formula & space group & method & remark & predicted band gap volume deformation potential [eV] \\
\hline
In$_4$MgSe$_7$ & P$\bar{3}$m1, No. 164 & ML-r2SCAN+rVV10 & - & 1.67 \\
Ca4FeNbO8 & Cmmm & ML-r2SCAN+U & - & 0.99 \\
Ba3Ag2S4 & C2/m & ML-r2SCAN+rVV10 & - & -1.85 \\
Rb3SmSb2Se8 & Cc, #9 & ML-r2SCAN+rVV10 & 4f levels left out & 1.42 \\
Ba$_2$SrHf$_2$O$_7$ & P1, No. 1 & ML-r²SCAN & - & -1.54 \\
Ca$_3$AlN$_3$ & Cmce, No. 64 & ML-r²SCAN & - & -1.82 \\
InAlTeO6 & P-31c & ML-r²SCAN & - & -9.54 \\
CaMg$_2$Mn$_4$VO$_8$ & Pmma, No. 51 & ML-r2SCAN+U & - & -2.56 \\